1. TiMnAl2Zn5O11 (P-3m1): ML-HSE06 estimated VBM–CBM gap 2.0 eV
2. La2SiO5 (−101) with an Ir (001) overlayer: ML-r2SCAN+rVV10 (remark: this method failed a lab check) work of separation 1.4 J/m^2
3. Rh6AgIn5 (Cmmm), (100) surface: ML-r²SCAN workfunction 4.6 eV
4. interface of InSb0.1875As0.8125 with AlSb0.3125As0.6875 (substrate: AlP0.5Sb0.5(001)): ML-HSE06 with spin–orbit coupling (remark: this method failed a lab check) VBO (InAs0.8125Sb0.1875 − AlAs0.6875Sb0.3125) 0.6 eV
5. Ba4Ag2Ga (R-3m): ML-r²SCAN shear modulus G 9 GPa
6. rhombohedral TlErS2 (0001)/orthorhombic MoO3 (100): ML-r2SCAN+rVV10 (remark: this method failed a lab check) work of separation 0.3 J/m^2
7. Y2O3 (10-14) (R-3c): ML-r²SCAN surface energy 1.5 J/m^2
8. a-ScTaSiOx (Sc:Ta:Si = 84:12:4): ML-r²SCAN (remark: a learned potential made the glass) energy of formation per atom -3.4 eV atom⁻¹
9. Ba2O (11-20) (P3m1): ML-r²SCAN workfunction 2.2 eV
10. ZrTeSe in bilayer form: ML-r2SCAN+rVV10 (remark: this method failed a lab check) work of separation 0.29 J/m^2
11. Cs2Ge4O9 (C2/m): ML-r²SCAN r2SCAN-BTE orientationally averaged lattice thermal conductivity at 300 K in the isotopically pure limit 2.0 W/mK
12. KHg (P-1): ML-HSE06 estimated VBM–CBM gap 0.0 eV
13. hexagonal WB2 (0001)/rhombohedral CsICl2 (0001), lattice match 2: ML-r2SCAN+rVV10 with HSE06 band edges (remark: this method failed a lab check) n-type barrier height 2.3 eV
14. film of orthorhombic YScO3 (100) on hexagonal GaN (10-10): ML-r2SCAN+rVV10 with HSE06 band edges VBO (YScO3 − GaN) -1.6 eV
15. Ag (100)/1L SnS2 contact: ML-r2SCAN+rVV10 Wad (unrelaxed) 0.9 J/m^2
16. CsBa3Si4 (P21/m): ML-r2SCAN+rVV10 shear modulus G 17 GPa
17. Co4ZnGa3 (P4/mmm): ML-r²SCAN shear modulus G 95 GPa
18. tetragonal FePt (101)/monoclinic Y2SiO5 (20-1), lattice match 2: ML-r2SCAN+rVV10 with HSE06 band edges (remark: this method failed a lab check) n-type barrier height 2.8 eV
19. RbBS3 (P21/c), Cl replacing S: ML-r2SCAN with HSE06 band edges (remark: further charges may be stable) (+/0) thermodynamic transition level above the valence band edge 1.2 eV
20. interface of InP0.3125As0.6875 with In0.5625Al0.4375As0.375Sb0.625 (substrate: InAs0.125P0.875(001)): ML-HSE06 with spin–orbit coupling (remark: this method failed a lab check) VBO (InAs0.6875P0.3125 − In0.5625Al0.4375As0.375Sb0.625) -0.6 eV
21. AgMgGaSe3 (001) (Cm): ML-r2SCAN+rVV10 surface energy 0.5 J/m^2
22. LaCoRh (Pm): ML-r²SCAN shear modulus G 26 GPa
23. film of Pt2Ge on Si (100): ML-r2SCAN with HSE06 band edges (remark: this method failed a lab check) n-type barrier height 0.7 eV
24. rhombohedral CuAlO2 (01-12)/cubic PbTe (100): ML-r2SCAN+rVV10 (remark: this method failed a lab check) work of separation 0.5 J/m^2